Estimated by a model fitted to DFT

According to ML-estimated HSE06, the Ta-on-Hf substitution and the Nb_Hf substitutional defect side by side in polar orthorhombic HfO2 has a defect-pair binding energy for Nb_Hf(+1) + Ta_Hf(+1) → Nb_Hf–Ta_Hf(+2) of 0.04 eV.